{"compound": "RuTe2", "space_group": "#160", "method": "ML-r²SCAN+rVV10 shifted to the HSE06 gap", "refractive index n in the crystallographic c direction at λ = 589 nm": 4.89}
{"compound": "H3NpF8", "space_group": "#139", "method": "ML-r²SCAN shifted to the HSE06 gap", "refractive index n in the crystallographic c direction at λ = 589 nm": 1.53}
{"compound": "Cs2AgAuCl6", "space_group": "#139", "method": "ML-r²SCAN+rVV10 shifted to the HSE06 gap", "refractive index n in the crystallographic c direction at λ = 589 nm": 1.99}
{"compound": "Rb2NaIrH6", "space_group": "#164", "method": "ML-r²SCAN shifted to the HSE06 gap", "refractive index n in the crystallographic c direction at λ = 589 nm": 1.75}
{"compound": "Cs2Rb2TeO5", "space_group": "#136", "method": "ML-r²SCAN shifted to the HSE06 gap", "refractive index n in the crystallographic c direction at λ = 589 nm": 1.75}
{"compound": "Cs2Ag2HfTe4", "space_group": "C222", "method": "ML-r²SCAN+rVV10 shifted to the HSE06 gap", "refractive index n in the crystallographic c direction at λ = 589 nm": 2.72}
{"compound": "Sr2ThMoO6", "space_group": "#87", "method": "ML-r²SCAN+U shifted to the HSE06 gap", "refractive index n in the crystallographic c direction at λ = 589 nm": 2.21}
{"compound": "Ag3SbRuCl10", "space_group": "#70", "method": "ML-r²SCAN+rVV10 shifted to the HSE06 gap", "refractive index n in the crystallographic c direction at λ = 589 nm": 2.19}